Machine-learning estimates (not calculations).

When SrMn(CO3)2 (P63/m) is calculated with ML-r2SCAN+U, with HSE06's ε∞, the static dielectric constant is 9.6. When amorphous Zn38N29Al12Zr21 is calculated with ML-DFT-r2SCAN (remark: a learned potential made the glass; the modulus is about 15% above a fully relaxed glass's), the Young's modulus is 117 GPa.